# Machine-learning estimates for possibly hypothetical materials

double perovskite NaLaMgWO6 (P2_1, #4)
functional: ML-DFT-HSE06
estimated E_gap: 4.98 eV

YAgHg2F8 (I-4m2)
functional: ML-G0W0 with spin-orbit coupling
estimated E_gap: 3.33 eV

BaLu2O4 (Cmcm, #63)
functional: ML-PBE0
estimated E_gap: 5.04 eV

C14H6N4O7 (P21)
functional: ML-DFT-HSE06
estimated E_gap: 2.59 eV

Mn2CCr3O8 (R-3m)
functional: ML-DFT-HSE06
estimated E_gap: 3.72 eV

C8H8Cl2CoO2S2 (C2/c, #15)
functional: ML-DFT-HSE06
estimated E_gap: 3.51 eV

Zn2Th3O8 (P4_332, #212)
functional: ML-HSEsol
estimated E_gap: 4.60 eV

HgCdS2 (Pmn21)
functional: ML-DFT-HSE06
estimated E_gap: 1.19 eV

Ba2In2O5 (P1, #1)
functional: ML-G0W0 with spin-orbit coupling
estimated E_gap: 2.65 eV

Sr3CS4 (Pmn2_1, #31)
functional: ML-DFT-HSE06
estimated E_gap: 3.19 eV

Sc3BBi3 (Cmce, #64)
functional: ML-DFT-HSE06
estimated E_gap: 0.00 eV

Cd3Mg2Bi4 (C2/m)
functional: ML-HSE06 with spin-orbit coupling
estimated E_gap: 0.00 eV

WSeO5 (P-1, #2)
functional: ML-DFT-HSE06
estimated E_gap: 3.48 eV

K2Sc2HfTe6 (C2/m, #12)
functional: ML-DFT-HSE06
estimated E_gap: 1.19 eV

CsInSb3As (Pnma, #62)
functional: ML-DD-r2SCANH with spin-orbit coupling
estimated E_gap: 0.89 eV

SrCu15O16 (Im-3m, #229)
functional: ML-DFT-HSE06
estimated E_gap: 2.02 eV